These calculated values have been blurred a little, so none is exact

approximate HSE06 hybrid DFT gives a nearest-neighbor Sr_Hf–Liᵢ pair in baddeleyite-type HfO₂ a complex binding energy for Sr_Hf²⁻ + Liᵢ⁺ -> (Sr_Hf–Liᵢ)⁻ (positive = bound) of 0.06 eV. approximate HSE06 hybrid DFT gives a nearest-neighbor Al_Si–Al_Si pair in hafnon (HfSiO₄) (remark: the host may rearrange around Al_Si–Al_Si(+1)) a complex binding energy for Al_Si⁰ + Al_Si⁺ -> (Al_Si–Al_Si)⁺ (positive = bound) of 1.08 eV. approximate HSE06 hybrid DFT predicts that S on C's site next to vanadium (V, which isn't a vacancy) on Si's site in 4H-SiC [P63mc] has a trap level Et − Ev (+/0) of 2.33 eV. approximate HSE06 hybrid DFT predicts that a nearest-neighbor N_O–N_O pair in α-Al₂O₃ [R3̄c] has a complex binding energy for N_O⁺ + N_O⁺ -> (N_O–N_O)²⁺ (positive = bound) of 2.84 eV. approximate HSE06 hybrid DFT predicts that a nearest-neighbor Al_Ge–V_O pair in alpha-quartz GeO₂ [P3₁21] has a complex binding energy for Al_Ge⁻ + V_O²⁺ -> (Al_Ge–V_O)⁺ (positive = bound) of 1.51 eV. approximate HSE06 hybrid DFT gives a nearest-neighbor C_O–Ti_Hf pair in ordered Hf₀.₅Zr₀.₅O₂ [Pc] (chemically ordered alloy) (remark: some electrons of C_O–Ti_Hf(-3) may be the host's own) a complex binding energy for C_O²⁻ + Ti_Hf⁻ -> (C_O–Ti_Hf)³⁻ (positive = bound) of -0.21 eV. approximate HSE06 hybrid DFT gives F on O's site next to Y on Zr's site in monoclinic ZrO2 [P21/c] a trap level Et − Ev (0/-) of 5 eV. approximate HSE06 hybrid DFT predicts that a nearest-neighbor Ge_Ga–Fᵢ pair in wurtzite GaN has a trap level Et − Ev (2+/0) of 0.24 eV. approximate HSE06 hybrid DFT gives Au on Si's site next to In on Si's site in diamond cubic Si [Fd-3m] a trap level Et − Ev (0/-) of 0.36 eV. approximate HSE06 hybrid DFT predicts that a nearest-neighbor Al_B–Al_B pair in h-BN [P6₃/mmc] (remark: Al_B–Al_B(0) has rearranged away from the named sites) has a complex binding energy for neutral pair from neutral constituents (positive = bound) of 0.32 eV. approximate HSE06 hybrid DFT predicts that B on Ga's site next to a vacancy of Ga in zinc-blende GaAs [F-43m] (remark: B_Ga–v_Ga can rearrange into a lower defect; v_Ga can rearrange into a lower defect) has a complex binding energy for B_Ga⁰ + V_Ga³⁻ -> (B_Ga–V_Ga)³⁻ (positive = bound) of 0.1 eV. approximate HSE06 hybrid DFT gives Ga on In's site next to interstitial F in bixbyite In2O3 [Ia-3] (remark: Ga_In–F_i(+2) can rearrange into a lower defect; Ga_In–F_i(+1) can rearrange into a lower defect; Ga_In–F_i(+1) is lower with its parts further apart; Ga_In–F_i can rearrange into a lower defect) a trap level Et − Ev (2+/+) of 0.53 eV.